Machine-learning estimates, not calculations

Q: What does surrogate r²SCAN+rVV10 give for Pm-3n Nb3Au(100) on Pm-3m VRh3(110)?
A: The separation work is 5.26 J m-2.

Task: estimate the surrogate r²SCAN+rVV10 result for Nb(100) on top of YCu5(0001).
Answer: separation work 3.33 J m-2

Task: estimate the surrogate r²SCAN+rVV10 result for VH2(111) on top of PtTe(0001).
Answer: separation work 0.9 J m-2

Task: estimate the surrogate r²SCAN+rVV10 result for V2AlC(10-10) on top of Cu2GeTe3(010).
Answer: separation work 1.08 J m-2

Task: estimate the surrogate r²SCAN+rVV10 result for LaRh(010) on top of Co2Al9(001).
Answer: separation work 1.99 J m-2

Q: What does surrogate r²SCAN+rVV10 give for Cd(0001) on top of CaMg2N2(0001) (remark: this method failed a lab check: work of separation)?
A: The separation work is 0.81 J m-2.

Task: estimate the surrogate r²SCAN+rVV10 result for Nb3Pt(110) on top of MoB2(01-12).
Answer: separation work 5.34 J m-2

Q: What does surrogate r²SCAN+rVV10 give for V2AlC(0001) on top of TiGe2(111)?
A: The separation work is 3.93 J m-2.

Q: What does surrogate r²SCAN+rVV10 give for Mo(100) on top of Ga4GeO8(001) (remark: this method failed a lab check: work of separation)?
A: The separation work is 2.87 J m-2.

Q: What does surrogate r²SCAN+rVV10 give for ZrTe(10-10) on top of Cr(110)?
A: The separation work is 1.64 J m-2.

Q: What does surrogate r²SCAN+rVV10 give for Tl(0001) on top of PtSn(10-10)?
A: The separation work is 1.3 J m-2.

Q: What does surrogate r²SCAN+rVV10 give for BaNbO3(100) on top of BaO(100) (remark: this method failed a lab check: work of separation)?
A: The separation work is 2.77 J m-2.

Task: estimate the surrogate r²SCAN+rVV10 result for NdB6(111) on top of SiSe2(100) (remark: this method failed a lab check: work of separation).
Answer: separation work 0.31 J m-2

Task: estimate the surrogate r²SCAN+rVV10 result for PtSi(100) on top of SrCaSn(100) (remark: this method failed a lab check: work of separation).
Answer: separation work 1.86 J m-2

Task: estimate the surrogate r²SCAN+rVV10 result for I4/mmm Y2BiO2(001) on I4/mcm Nb5Si3(110).
Answer: separation work 2.61 J m-2

Task: estimate the surrogate r²SCAN+rVV10 result for Pm-3m Ni3Ge(100) on F-43m InP(110) (remark: this method failed a lab check: work of separation).
Answer: separation work 3.55 J m-2

Task: estimate the surrogate r²SCAN+rVV10 result for the W(110)–GeO2(110) (rutile structure) interface (remark: this method failed a lab check: a work of adhesion's change between two substrates).
Answer: ideal work of separation (W_sep) 2.13 J m-2

Task: estimate the surrogate r²SCAN+rVV10 result for CuSe2(010) on top of Sr3SiO(100) (remark: this method failed a lab check: work of separation).
Answer: separation work 2.18 J m-2

Q: What does surrogate r²SCAN+rVV10 give for Fe2B(001) on top of ZrSi(010)?
A: The separation work is 4.48 J m-2.

Task: estimate the surrogate r²SCAN+rVV10 result for SrTiO3(100) on top of Ba2MgWO6(100).
Answer: separation work 2.96 J m-2

Task: estimate the surrogate r²SCAN+rVV10 result for PtGe2(110) on top of MgAl2O4(110) (remark: this method failed a lab check: work of separation).
Answer: separation work 1.04 J m-2

Task: estimate the surrogate r²SCAN+rVV10 result for Pa-3 PdAs2(100) on F-43m TiPtSn(100) (remark: this method failed a lab check: work of separation).
Answer: separation work 2.43 J m-2

Q: What does surrogate r²SCAN+rVV10 give for Pm-3n V3Ge(100) on Pm-3m SmRh(100)?
A: The separation work is 4.62 J m-2.

Q: What does surrogate r²SCAN+rVV10 give for ZrN(100) on top of Ho2O3(100) (remark: this method failed a lab check: work of separation)?
A: The separation work is 1.48 J m-2.

Q: What does surrogate r²SCAN+rVV10 give for ScF3(100) on top of ZnSe(100)?
A: The separation work is 0.91 J m-2.

Q: What does surrogate r²SCAN+rVV10 give for LaNi2(110) on top of TiAlN2(001) [rock salt (100)]?
A: The separation work is 2.37 J m-2.

Task: estimate the surrogate r²SCAN+rVV10 result for Mo2C(101) on top of BaMg2As2(0001) (remark: this method failed a lab check: work of separation).
Answer: separation work 1.92 J m-2

Q: What does surrogate r²SCAN+rVV10 give for YNbO4(010) on top of YF3(101)?
A: The separation work is 0.76 J m-2.

Task: estimate the surrogate r²SCAN+rVV10 result for CaZrO3(010) on top of SrSnO3(010).
Answer: separation work 3.09 J m-2

Q: What does surrogate r²SCAN+rVV10 give for I-4 Zr3Te(110) on Pm-3m KZnF3(110) (remark: this method failed a lab check: work of separation)?
A: The separation work is 2.15 J m-2.

Q: What does surrogate r²SCAN+rVV10 give for ScF3(110) on top of TiPtGe(100)?
A: The separation work is 1.07 J m-2.

Task: estimate the surrogate r²SCAN+rVV10 result for Pt(001) on NaF(001) (rock salt structure) (remark: this method failed a lab check: a work of adhesion's change between two substrates).
Answer: ideal work of separation (W_sep) 0.45 J m-2